formula, symmetry, case, functional, result
Ba5SrMg2Si4O16, P2/c, -, ML-r2SCAN, "directionally averaged lattice thermal conductivity κl at room temperature for a monoisotopic composition (Peierls–Boltzmann equation, r2SCAN) 1.89 W m⁻¹ K⁻¹"
ZnAl2O4, P21/c, at 300 K, ML-r2SCAN, lattice thermal conductivity without isotope scattering 4.4 W m⁻¹ K⁻¹
ordered ZnTe0.5S0.5, R3m, -, ML-r2SCAN+rVV10, "directionally averaged lattice thermal conductivity κl at room temperature for a monoisotopic composition (Peierls–Boltzmann equation, r2SCAN) 11.3 W m⁻¹ K⁻¹"
As1 Ga1 Ge1 Sr2, P21/m, -, ML-r2SCAN, "directionally averaged lattice thermal conductivity κl at room temperature for a monoisotopic composition (Peierls–Boltzmann equation, r2SCAN) 2.06 W m⁻¹ K⁻¹"
Ta3Zn4Sb3SeO22, P-1, at 300 K, ML-r2SCAN, lattice thermal conductivity without isotope scattering 4.4 W m⁻¹ K⁻¹
Bi2 Ca1 Sr1 Zn1, Cmc21, temperature: 300 K, ML-r2SCAN+rVV10, lattice thermal conductivity without isotope scattering 1.37 W m⁻¹ K⁻¹
Am1 K3 O6 Sr2, C2/m, temperature: 300 K, ML-r2SCAN+rVV10, lattice thermal conductivity without isotope scattering 3.9 W m⁻¹ K⁻¹
Ca1 Ga2 In14 O32 Sr7, Cm, -, ML-r2SCAN, "directionally averaged lattice thermal conductivity κl at room temperature for a monoisotopic composition (Peierls–Boltzmann equation, r2SCAN) 4.3 W m⁻¹ K⁻¹"
Ga1 Ge1 Lu3 O9 Sr1, P21/c, temperature: 300, ML-r2SCAN, "directionally averaged lattice thermal conductivity κl at room temperature for a monoisotopic composition (Peierls–Boltzmann equation, r2SCAN) 1.84 W m⁻¹ K⁻¹"
Be1 O2 Zn1, I-42d, temperature: 300, ML-r2SCAN, "directionally averaged lattice thermal conductivity κl at room temperature for a monoisotopic composition (Peierls–Boltzmann equation, r2SCAN) 27.6 W m⁻¹ K⁻¹"
O7 Tl2 U2, C2/m, temperature: 300 K, ML-r2SCAN, lattice thermal conductivity without isotope scattering 1.33 W m⁻¹ K⁻¹
Be1 Ca1 O4 Zn2, I-42m, -, ML-r2SCAN, "directionally averaged lattice thermal conductivity κl at room temperature for a monoisotopic composition (Peierls–Boltzmann equation, r2SCAN) 10.8 W m⁻¹ K⁻¹"
Al2 Ge1 Mg1 P4, I-4, temperature: 300, ML-r2SCAN, "directionally averaged lattice thermal conductivity κl at room temperature for a monoisotopic composition (Peierls–Boltzmann equation, r2SCAN) 34 W m⁻¹ K⁻¹"
Ba12 S15 Se5 Si4, P21/c, temperature: 300 K, ML-r2SCAN+rVV10, lattice thermal conductivity without isotope scattering 0.78 W m⁻¹ K⁻¹
Br4 Cl4 Eu1 In2, P-1, temperature: 300 K, ML-r2SCAN+rVV10, lattice thermal conductivity without isotope scattering 0.45 W m⁻¹ K⁻¹
I3 Ni1 Rb1, P63/mmc, temperature: 300 K, ML-r2SCAN+U+rVV10, lattice thermal conductivity without isotope scattering 0.56 W m⁻¹ K⁻¹
Fe2 O12 Se3, R-3, temperature: 300 K, ML-r2SCAN+U, lattice thermal conductivity without isotope scattering 1.32 W m⁻¹ K⁻¹
CaPdSeO6, P-1, temperature: 300, ML-r2SCAN+rVV10, "directionally averaged lattice thermal conductivity κl at room temperature for a monoisotopic composition (Peierls–Boltzmann equation, r2SCAN) 12.1 W m⁻¹ K⁻¹"
ZnGa2SnP4, I-42m, -, ML-r2SCAN+rVV10, "directionally averaged lattice thermal conductivity κl at room temperature for a monoisotopic composition (Peierls–Boltzmann equation, r2SCAN) 58 W m⁻¹ K⁻¹"
Ag2CdSnTe3S, Cm, -, ML-r2SCAN+rVV10, "directionally averaged lattice thermal conductivity κl at room temperature for a monoisotopic composition (Peierls–Boltzmann equation, r2SCAN) 0.68 W m⁻¹ K⁻¹"
Nd(CO3)(OH), P212121, temperature: 300 K, ML-r2SCAN, lattice thermal conductivity without isotope scattering 2.32 W m⁻¹ K⁻¹
Ba3Ge5Pt5S20, P1, at 300 K, ML-r2SCAN+rVV10, lattice thermal conductivity without isotope scattering 1.30 W m⁻¹ K⁻¹
Be3 Mn4 O12 Se1 Si3, P-43n, temperature: 300 K, ML-r2SCAN+U, lattice thermal conductivity without isotope scattering 10.9 W m⁻¹ K⁻¹
Al9 As8 N1, P1, -, ML-r2SCAN, "directionally averaged lattice thermal conductivity κl at room temperature for a monoisotopic composition (Peierls–Boltzmann equation, r2SCAN) 29.5 W m⁻¹ K⁻¹"